Approximate values from a learned model for real and hypothetical materials (not simulated directly).

Crystal & Symmetry & Method & Reflectance (550 nm) [%] \\
\hline
LaPt2P & Cmcm & ML-DFT-r2SCAN & 40.5 \\